Machine-learning estimates, not calculations

Calculations on I41/amd Mo2N(100) on P63/mmc Ti2AlN(0001) with ML-r2SCAN+rVV10 yield a work of separation of 4.75 J/m2.